# Estimates from a network trained on simulations for materials that may not exist

[ML-DFT (r2SCAN)] tetragonal Sc5Sb4Al4 (space group I4/m): L* = 76.2